Machine-learning estimates, not calculations

With ML-predicted r²SCAN+rVV10, we obtain for P6/mmm La10Si8O3(10-10) on P42/mnm RuO2(101) a work of separation of 3.15 J/m². Calculations on AgMg(110) in contact with Ta$_3$N$_5$(011) with ML-predicted r²SCAN+rVV10 (remark: this method failed its lab check) yield a work of separation of 1.13 J/m². Calculations on WC-type ZrTe(10-11) on a cubic NdB$_6$(111) substrate with ML-predicted r²SCAN+rVV10 yield a work of separation of 1.94 J/m². Calculations on Ag(001) in contact with CaMoO$_4$(001) with ML-predicted r²SCAN+rVV10 (remark: this method failed a lab check: a work of adhesion's change between two substrates) yield a work of separation of 0.54 J/m². With ML-predicted r²SCAN+rVV10, we obtain for orthorhombic Al$_4$CO$_4$(110) on a β-TeO$_3$(10-11) substrate a work of separation of 2.56 J/m². With ML-predicted r²SCAN+rVV10, we obtain for tetragonal Ta$_5$Ge$_3$(110) on a tetragonal Mo$_5$Ge$_3$(110) substrate a work of separation of 4.72 J/m². With ML-predicted r²SCAN+rVV10, we obtain for orthorhombic CoB(110) on a cubic MgAl$_2$O$_4$(110) substrate (remark: this method failed a lab check: work of separation) a work of separation of 1.54 J/m². With ML-predicted r²SCAN+rVV10, we obtain for hexagonal AlN(10-10) on a rhombohedral Y$_6$WO$_{12}$(01-12) substrate a work of separation of 1.98 J/m². Calculations on trigonal CaCd$_2$P$_2$(0001) on a cubic BaF$_2$(111) substrate with ML-predicted r²SCAN+rVV10 yield a work of separation of 0.82 J/m². Calculations on CsCl-type HoRh(110) on a hexagonal Zr$_5$Al$_3$C(10-10) substrate with ML-predicted r²SCAN+rVV10 yield a work of separation of 3.08 J/m². With ML-predicted r²SCAN+rVV10, we obtain for Fm-3m HoAs(100) on Fm-3m Ag(111) a work of separation of 1.35 J/m². Calculations on body-centered cubic Nb(100) on a tetragonal MoO$_2$(100) substrate with ML-predicted r²SCAN+rVV10 yield a work of separation of 3.01 J/m².